Surrogate-model predictions

| crystal | space group | system | functional | remark | result |
|---|---|---|---|---|---|
| monoclinic zirconia | No. 14 | interstitial vanadium diffusion, net charge +5 | ML-predicted r2SCAN | - | migration barrier 2.04 eV |
| monoclinic gallium oxide | - | defect pair of a Mg-on-Ga substitution and an Ag-on-Ga substitution (MgGa–AgGa) | ML-HSE06 | shallow levels aren't counted | transition level above valence band (+1/0) 0.65 eV |
| CaF2 | Fm-3m | Cl on F's site next to interstitial O | estimated HSE06 | - | binding energy (positive if they attract) (between neutral defects) 1.2 eV |
| orthorhombic hafnium oxide | No. 29 | defect pair of a Lu-on-Hf substitution and a Fe-on-Hf substitution (LuHf–FeHf) | ML-estimated HSE06 | - | binding energy (positive if they attract) (Fe_Hf(-2) + Lu_Hf(-1) → Fe_Hf–Lu_Hf(-3)) -0.25 eV |
| monoclinic HZO | No. 7 | defect pair of a Si-on-Zr substitution and a C-on-O substitution (SiZr–CO), ordered alloy | estimated HSE06 | - | binding energy (positive if they attract) (Fermi level at the conduction band's bottom) -0.09 eV |
| sphalerite (zinc sulfide) | - | defect pair of a Zn vacancy and a Mg-on-Zn substitution (VZn–MgZn) | estimated HSE06 | shallow levels aren't counted | transition level above valence band (0/-2) 1 eV |
| GaP | F-43m | Y migration by the interstitial mechanism, zinc-blende, charge +1 | surrogate HSE06 | - | migration barrier 1.45 eV |
| silicon | - | defect pair of a Mn interstitial and Mg on a lattice site (Mn$_\text{i}$–Mg$_\text{Si}$) | ML-predicted HSE06 | shallow levels aren't counted | transition level above valence band (+1/0) 0.5 eV |
| cubic Sc2O3 | Ia-3 | interstitial O next to interstitial Sc | surrogate HSE06 | - | binding energy (positive if they attract) (O_i(0) + Sc_i(+3) → O_i–Sc_i(+3)) 0.35 eV |
| magnesium oxide | - | defect pair of a N-on-O substitution and a C-on-O substitution (NO–CO) | estimated HSE06 | - | binding energy (positive if they attract) (C_O(-1) + N_O(-1) → C_O–N_O(-2)) -0.24 eV |
| GeO2 | P42/mnm | Be migration by the vacancy mechanism, rutile, on Ge's site, paired with a vacancy of Ge, charge -6 | ML-predicted r2SCAN | - | migration barrier 2.27 eV |
| gallium nitride | - | defect pair of an O interstitial and a Ga vacancy (O$_\text{i}$–V$_\text{Ga}$) | ML-predicted HSE06 | shallow levels aren't counted | transition level above valence band (-2/-3) 2.66 eV |
| rutile tin dioxide | - | defect pair of a Cl interstitial and an Ag-on-Sn substitution (Cl$_\text{i}$–Ag$_\text{Sn}$) | estimated HSE06 | - | binding energy (positive if they attract) (Fermi level at the valence band's top) 0.49 eV |
| zinc-blende SiGe | F-43m | As on Si's site next to interstitial Mn, an ordered alloy | surrogate HSE06 | - | binding energy (positive if they attract) (As_Si(+1) + Mn_i(0) + e⁻ → As_Si–Mn_i(0)) 0.34 eV |
| 2H-tungsten diselenide | - | defect pair of a W vacancy and a S-on-Se substitution (VW–SSe) | ML-predicted HSE06 | - | binding energy (positive if they attract) (S_Se(0) + v_W(0) → S_Se–v_W(0)) 0.35 eV |
| AlN | P63mc | Fe migration by the interstitial mechanism, wurtzite, charge +3 | ML-estimated HSE06 | - | migration barrier 2.05 eV |